Mg12Cu3Ag9HgBi12As4 (P-1) by ML-r2SCAN+rVV10 -> ΔEf -0.16 eV per atom
lithium hexafluoroarsenate (#148) by ML-r²SCAN -> ΔEf -2.59 eV per atom
KHg₂PdI₃O₈ (#141) by ML-r2SCAN+rVV10 -> ΔEf -0.57 eV per atom
Hf₃Ti₂In₃O₃ (#194) by ML-r²SCAN -> ΔEf -1.61 eV per atom
Sr₃Al₅Cu₅Ag₂Ge₂ (#99) by ML-r²SCAN -> ΔEf -0.31 eV per atom
KLi3TiTeSe3 (P21) by ML-r2SCAN+rVV10 -> ΔEf -1.32 eV per atom
Fr2DyCd3Ag3Cl14 (P21) by ML-r2SCAN+rVV10 -> ΔEf -1.60 eV per atom
Y₂Zn₂In (#65) by ML-r²SCAN -> ΔEf -0.51 eV per atom
LaNiRh₂ (#166) by ML-r²SCAN -> ΔEf -0.49 eV per atom
La3Ni2Si4 (C2/m) by ML-r²SCAN -> ΔEf -0.81 eV per atom
rubidium zinc fluoride (#194) by ML-optB86b-vdW -> ΔEf -2.70 eV per atom
Sc₁₅MgMn₈C₄ (#166) by ML-r²SCAN -> ΔEf -0.21 eV per atom